Properties predicted by machine learning for materials that may not exist

GaPSb (Sb fraction 0.375)–InAsP (P fraction 0.6875) heterointerface (substrate: Al0.75Ga0.25Sb(001)) by ML-HSE06 + spin-orbit coupling (remark: this method failed a lab check) → ΔEv (GaP0.625Sb0.375 relative to InAs0.3125P0.6875) 0.55 eV
monoclinic Fe2NiSnO6 (C2, monoclinic) by ML-r2SCAN+U → estimated band gap Eg 2.19 eV
amorphous aluminum silicon oxynitride (Si/(Al+Si) = 0.3, N/(N+O) = 0.12) by ML-r2SCAN with HSE06's shift (remark: a learned potential made the glass; this method failed a lab check) → estimated E_Tauc 5.56 eV
monoclinic TlAg3CO4 (P2, monoclinic) by ML-DFT-r2SCAN → average LTC at 300 K excluding isotope scattering, from r2SCAN Boltzmann transport calculations 0.72 W/m·K
hexagonal Sc3Ga4Cu4Ni8Ge12 (20-21) (P-62m, hexagonal) by ML-DFT-r2SCAN → E_vac − EF 4.44 eV
cubic Sr6HfSe8 (Fm-3m, cubic), missing selenium atom (V_{Se}), at the chemical potential limit most favorable to the defect by ML-r2SCAN+rVV10 with HSE06 band edges (remark: further charges may be stable) → formation energy with the Fermi level at midgap 0.69 eV
monoclinic CoNi3Sn4 (001) (Pm, monoclinic) by ML-DFT-r2SCAN → r2SCAN-calculated fluorine adsorption energy ΔE_F -0.70 eV
trigonal AcWO4I (0001) (P-31m, trigonal) by ML-DFT-r2SCAN → surface energy per unit area 0.14 J/m2